Estimates for ideal, clean interfaces

formula & method & remark & ideal work of separation [J/m2] \\
\hline
Fm$\bar{3}$m Au(110)/R3m InSe(0001) stack & estimated r2SCAN+rVV10 & this method failed a lab check: work of separation & 0.64 \\
Bi(0001) on TeO2(101) (paratellurite structure) & estimated r2SCAN+rVV10 & this method failed a lab check: a work of adhesion's change between two substrates & 0.27 \\